formula  symmetry  system  method  remark  result
NaSr3Gd(AsO4)3F  I41, No. 80  -  ML-DFT-r2SCAN  -  mass-specific isochoric heat capacity at 298 K 0.462 J/g·K
F-43m AlSb(110) on P6/mmm BaAg5(10-10)  -  -  ML-r2SCAN+rVV10  -  shortest nearest-neighbor distance across the interface 2.53 Å
C2H16N4O18Nb2U2  P-1, No. 2  -  ML-r2SCAN+rVV10 shifted to the HSE06 gap  -  V-number 32.8
Mg4Se3S  R3m  at 300 K  ML-DFT-r2SCAN  -  lattice contribution to the thermal diffusivity 11.5 mm²/s
VAg3Te2SeS  P-1  -  ML-DFT-r2SCAN  -  arithmetic mean of the phonon frequencies 142 cm^-1
SrAsSbO6  P-31c, No. 163  -  ML-DFT-r2SCAN  -  mass-specific isochoric heat capacity at 298 K 0.424 J/g·K
Zr(0001)/ZrSiO4(101)  -  -  ML-r2SCAN+rVV10  this method failed a lab check  θ_c 84 deg
AlGaS3  Fmmm, No. 69  at 300 kelvin  ML-r2SCAN+rVV10  -  c-axis phonon thermal conductivity k_ph 6.8 W/(m K)
TaCr2  I4/mmm, No. 139  -  ML-DFT-r2SCAN  -  B/G ratio 1.89
NdGeSbO6  P312  -  ML-DFT-r2SCAN  -  refractive index n 1.92
Pm-3m TbMg(100) on P4/mbm V3B2(201), fit 2  -  -  ML-r2SCAN+rVV10  -  contact potential difference -1.74 eV
ordered Sn0.5Ge0.5S  R3m, No. 160  -  ML-r2SCAN with spin–orbit coupling  -  r2SCAN band gap with spin-orbit coupling 0.59 eV
YRhRuC2  I-4m2, No. 119  -  ML-DFT-r2SCAN  -  unscreened Drude plasma energy 4.28 eV
NaMgVO4  I-4, No. 82  -  ML-DFT-r2SCAN  -  effective electron mass in the c direction 5.9 m_0
AuRhIn6  P4/mmm  -  ML-DFT-r2SCAN  -  imaginary part of the interband dielectric function at 0.75 eV 48.1
GdCuAg  P-62m, No. 189  -  ML-DFT-r2SCAN  -  magnetization 0.335 T